Estimated by a model fitted to DFT

HfO2 (Pca21), W at a site normally held by Hf adjacent to La occupying one Hf site by ML-predicted HSE06 -> binding energy of the neutral pair 3.08 eV